As12 Ge8 Sc1 Y3 in Immm by ML-r2SCAN+rVV10 -> elastic constant C12 40 GPa
Al1 Fe2 O27 P9 in Cm by ML-r2SCAN+U -> elastic constant C12 23 GPa
Ti4CuAu3 in P4/mmm by ML-r2SCAN meta-GGA -> elastic constant C12 98 GPa
Ag2 Ir1 Pd3 Sc12 in Cmmm by ML-r2SCAN meta-GGA -> elastic constant C12 65 GPa